Estimates, from a fitted model

# ML-estimated bandgap [eV]; ML-estimated shear modulus [GPa]; ML-estimated coefficient of linear thermal expansion [10⁻⁶/K]; ML-estimated Debye temperature θ_D [K]; ML-estimated atomic volume [Å³ per atom]
Er1.96Tm0.04Se2S is 2.17 32.9 10.5 240 25.0
TlSb1.96Bi0.04Se4Br is 1.27 11.3 22.1 150 28.7
O0.95Se0.05 is 3.38 5.7 36.6 210 14.96
KSb0.7As0.3S2 is 1.93 9.1 30.1 180 28.1
Rb0.1Cs0.9Ge is 1.37 6.7 34.0 130 39.9
La7Cl11O5 is 6.14 26.1 18.2 270 22.6
Li3V5O14 is 2.16 29.6 15.4 430 11.98
Na2Ag2SnS6 is 2.07 11.5 22.3 200 23.1
Sr5Te4In4S7 (No. 44) is 2.13 17.4 11.9 200 29.2
MgAg0.95As0.25Sb0.75 is 0.38 25.1 20.0 230 21.9
BaTe0.3S0.7 is 3.35 23.3 13.6 210 35.4
Mo0.87Sb0.13S2 (No. 194) is 1.66 34.6 8.6 290 18.55
Ni0.85Co0.15O is 3.70 87 11.2 580 9.27
AgSmS2 is 2.17 26.6 13.4 240 22.3
GaAs0.77Sb0.23 (No. 216) is 0.92 42.3 6.3 320 23.9
KAlS2 is 4.48 12.0 22.3 260 25.1
KGa6I11 is 2.71 6.4 27.8 120 39.0
Cs2Na2TiSe4 is 2.35 7.2 26.8 140 34.0
Tl4BiAs3Se7 is 0.76 12.9 19.3 150 27.6
CsSe3P is 2.13 5.6 31.2 120 32.9
MgC0.9Zr0.1N2 is 4.34 34.3 11.8 510 11.32
KNa0.97Li0.03V2O6 is 2.98 18.0 20.8 340 15.10
CsPbBr0.15Cl2.85 (Pnma) is 2.90 8.5 28.9 150 34.5
SrMg2As0.1P1.9 is 2.00 42.1 12.5 420 23.3
K2Sn(PS3)2 is 2.62 10.0 25.3 200 25.9
RbTi2SnS7Au is 1.19 17.1 18.9 210 23.6
Se2Mn2O9 is 3.17 31.1 12.6 370 13.19
K3YTiSiS7 is 2.13 17.6 19.6 270 24.9
GeS0.77Se0.23 is 1.46 22.0 13.7 260 21.1
MgSnSb2 is 0.69 17.2 5.1 220 33.6
NaCdSiAsSe6 is 2.14 13.1 15.9 190 25.9
HfS1.5Te0.5 is 1.04 24.1 11.0 210 24.6